Estimated by a model fitted to DFT

According to ML-estimated HSE06, substitutional Au on the C sublattice next to I at a C site in 4H-SiC (space group P63mc) (remark: shallow levels aren't counted) has a -1/-2 level, VBM-referenced of 2.94 eV. At the ML-estimated HSE06 level, the As_Ga substitutional defect next to Li at an interstitial site in zinc-blende GaP (remark: shallow levels aren't counted) shows a E(+3/+2) − E_VBM of 0.35 eV. According to ML-estimated HSE06, a complex of Al on the Si site and substitutional Se on the N sublattice in β-Si3N4 (remark: shallow levels aren't counted) has a ε(0/-2) referenced to the valence band edge of 5.24 eV. At the ML-predicted HSE06 level, substitutional Mn on the Si sublattice next to O in place of one Si atom in sinoite (Si2N2O) (remark: shallow levels aren't counted) shows a location of ε(-3/-4) above the valence band edge of 5.1 eV. According to ML-estimated HSE06, the 1NN complex of an extra Li atom between lattice sites with an interstitial O atom in α-quartz SiO2 (remark: shallow levels aren't counted) has a ε(0/-1) referenced to the valence band edge of 3.18 eV. According to ML-estimated hybrid DFT (HSE06), titanium replacing hafnium neighboring the vanadium interstitial in baddeleyite-type hafnium oxide (remark: shallow levels aren't counted) has a (2+/1+) charge transition level above the VBM of 2.95 eV. At the ML-estimated HSE06 level, a nearest-neighbor pair of Mo replacing a Ga atom and Al substituting for Ga in β-Ga2O3 (space group C2/m) (remark: shallow levels aren't counted) shows a ε(+1/0) − E_V of 3.13 eV. At the surrogate HSE06 level, Mo on B's site next to interstitial H in bulk hexagonal BN (remark: shallow levels aren't counted) shows an energy of the +1/0 transition above the valence band top of 2.59 eV. At the ML-predicted HSE06 level, Mo substituting for Si and the Mo-on-Si substitution on neighbouring sites in HfSiO4 (space group I41/amd) (remark: shallow levels aren't counted) shows a +1/0 ionization level above the VBM of 3.76 eV. According to surrogate DFT-HSE06, a Be interstitial next to a vanadium interstitial in ceria (CeO$_2$) (space group Fm$\bar{3}$m) (remark: shallow levels aren't counted) has a (3+/2+) charge transition level above the VBM of 2.69 eV. According to ML-predicted HSE06, a nearest-neighbor pair of interstitial Ni and a Na_Zn substitution in wurtzite ZnO (remark: shallow levels aren't counted) has a transition level above valence band (+1/0) of 1.59 eV. According to surrogate HSE06, the nearest-neighbour pair of a single Cl interstitial and interstitial K in diamond cubic Si (remark: shallow levels aren't counted) has a thermodynamic charge transition level (+2/+1) from the valence band of 0.7 eV.